Rough figures, taken from calculations and perturbed at random

With approximate HSE06, we obtain for the oxygen vacancy neighboring hydrogen at an interstitial site in monoclinic hafnium dioxide (P2_1/c, No. 14) (remark: the atom fills the vacancy) a transition level above valence band (+3/+1) of 2.56 eV.
With approximate HSE06, we obtain for aluminum-site zinc neighboring the aluminum vacancy in sapphire (aluminium oxide) (remark: Zn_Al–v_Al can rearrange into a lower defect) a transition level above valence band (-1/-2) of 1.69 eV.